# Neural-network predictions (not simulated directly)

Formula, Theory, Remark, Work of separation [J/m^2]
cubic calcium fluoride (111)/rhombohedral bismuth (0001) stack, ML-r2SCAN+rVV10, this method failed a lab check, 0.26
hexagonal hafnium diboride (10-11)/cubic germanium (111) stack, ML-r2SCAN+rVV10, this method failed a lab check, 2.33
"α-Al (100)/β′-TaRu (111) stack, coincidence cell 2", ML-r2SCAN+rVV10, this method failed a lab check, 4.22
α-Ga (001)/tetragonal dysprosium oxytelluride (103) stack, ML-r2SCAN+rVV10, this method failed a lab check, 0.87
C2/m MgV2O6(10-1) on C2/m Ga2O3(100), ML-r2SCAN+rVV10, this method failed a lab check, 0.76
cubic cadmium sulfide (110)/tetragonal titanium hydride (101) stack, ML-r2SCAN+rVV10, this method failed a lab check, 0.97
hexagonal zirconium (0001)/tetragonal barium peroxide (110) stack, ML-r2SCAN+rVV10, this method failed a lab check, 5.55
spinel silver molybdate (110)/hexagonal carbon (0001) stack, ML-r2SCAN+rVV10, this method failed a lab check, 0.36
"monoclinic alumina (100)/rhombohedral RbLaO2 (10-14) stack, coincidence cell 2", ML-r2SCAN+rVV10, this method failed a lab check, 0.85
tetragonal tin (110)/cubic indium antimonide (110) stack, ML-r2SCAN+rVV10, this method failed a lab check, 0.85
orthorhombic yttrium fluoride (010)/cubic strontium zirconate (110) stack, ML-r2SCAN+rVV10, this method failed a lab check, 1.38
hexagonal Ta2AlC (0001)/cubic cadmium sulfide (100) stack, ML-r2SCAN+rVV10, this method failed a lab check, 3.32
Pnma Sb2Se3(100) on Fm-3m Ag(111), ML-r2SCAN+rVV10, this method failed a lab check, 0.73
cubic silicon (110)/hexagonal tungsten carbide (10-10) stack, ML-r2SCAN+rVV10, this method failed a lab check, 3.38
tetragonal BaNb4O6 (100)/cubic strontium titanate (100) stack, ML-r2SCAN+rVV10, this method failed a lab check, 3.26
tetragonal scandium phosphate (110)/cubic LuNiSb (100) stack, ML-r2SCAN+rVV10, this method failed a lab check, 0.99